Estimated by a model fitted to DFT

Task: estimate the estimated r2SCAN+rVV10 result for AlAs(110) (F-43m) on Ca3GeO(121) (Imma).
Answer: interfacial work of separation 0.99 J/m²

Task: estimate the estimated r2SCAN+rVV10 result for Ir(100) (Fm-3m) on Zr5Te6(10-11) (P-3m1).
Answer: interfacial work of separation 3.06 J/m²

Task: estimate the estimated r2SCAN+rVV10 result for P6/mmm NbB2(10-11) on F-43m BeS(110) (remark: this method failed a lab check: work of separation).
Answer: interfacial work of separation 0.77 J/m²

Q: What does estimated r2SCAN+rVV10 give for a film of Ag(111) on β-YF3-structured YF3(010) (remark: this method failed a lab check: a work of adhesion's change between two substrates)?
A: The interfacial work of separation is 0.39 J/m².

Task: estimate the estimated r2SCAN+rVV10 result for AgLaOS(102) (P4/nmm) on SrZrO3(110) (Pm-3m).
Answer: interfacial work of separation 1.23 J/m²

Task: estimate the estimated r2SCAN+rVV10 result for Cmcm CrB(010) on Pnma BaCu2S2(100) (remark: this method failed a lab check: work of separation).
Answer: interfacial work of separation 3 J/m²

Task: estimate the estimated r2SCAN+rVV10 result for Fd-3m CoAl2O4(100) on R-3m CuInO2(11-20).
Answer: interfacial work of separation 1.67 J/m²

Q: What does estimated r2SCAN+rVV10 give for AgCl(100) (Fm-3m) on PbSe(100) (Fm-3m)?
A: The interfacial work of separation is 0.55 J/m².

Task: estimate the estimated r2SCAN+rVV10 result for FePt(100) (P4/mmm) on TiSe2(0001) (P-3m1).
Answer: interfacial work of separation 1.54 J/m²

Task: estimate the estimated r2SCAN+rVV10 result for Bi3Se4(0001) (R-3m) on PbCl2(001) (Pnma) (remark: this method failed a lab check: work of separation).
Answer: interfacial work of separation 0.31 J/m²

Task: estimate the estimated r2SCAN+rVV10 result for Fm-3m NbN(100) on Ibam Ti6Ge5(010).
Answer: interfacial work of separation 2.34 J/m²

Task: estimate the estimated r2SCAN+rVV10 result for Fd-3m Bi2Ru2O7(100) on Cmcm Nb2B3(010).
Answer: interfacial work of separation 3.43 J/m²

Q: What does estimated r2SCAN+rVV10 give for ScB2(0001) (P6/mmm) on ScS(100) (Fm-3m)?
A: The interfacial work of separation is 3.26 J/m².

Task: estimate the estimated r2SCAN+rVV10 result for RuSi(100) (P2_13) on PbS(100) (Fm-3m).
Answer: interfacial work of separation 1.38 J/m²

Q: What does estimated r2SCAN+rVV10 give for CuAl2(110) (I4/mcm) on Nb5Se4(110) (I4/m)?
A: The interfacial work of separation is 1.31 J/m².

Q: What does estimated r2SCAN+rVV10 give for InTaO4(110) (P2/c) on Zr3GeO8(001) (I-42m)?
A: The interfacial work of separation is 1.39 J/m².

Task: estimate the estimated r2SCAN+rVV10 result for Al(100) (Fm-3m) on TiGe2(010) (Fddd).
Answer: interfacial work of separation 1.92 J/m²

Task: estimate the estimated r2SCAN+rVV10 result for Fm-3m PtIn2(110) on Fm-3m InTe(100).
Answer: interfacial work of separation 0.98 J/m²

Q: What does estimated r2SCAN+rVV10 give for Pnma NdScO3(100) on Fm-3m Na2Se(110)?
A: The interfacial work of separation is 0.84 J/m².

Task: estimate the estimated r2SCAN+rVV10 result for ZrSi(001) (Cmcm) on CeO2(111) (Fm-3m) (remark: this method failed a lab check: work of separation).
Answer: interfacial work of separation 2.07 J/m²

Task: estimate the estimated r2SCAN+rVV10 result for AgYTe2(001) (P-42_1m) on OsAl2(001) (I4/mmm).
Answer: interfacial work of separation 0.93 J/m²

Q: What does estimated r2SCAN+rVV10 give for MgF2(101) (P4_2/mnm) on SrAl4O7(100) (C2/c)?
A: The interfacial work of separation is 0.84 J/m².

Q: What does estimated r2SCAN+rVV10 give for LaMg3(110) (Fm-3m) on TiSb2(101) (I4/mcm)?
A: The interfacial work of separation is 1.84 J/m².

Task: estimate the estimated r2SCAN+rVV10 result for Tl2O(0001) (R-3m) on RbI(100) (Fm-3m).
Answer: interfacial work of separation 0.26 J/m²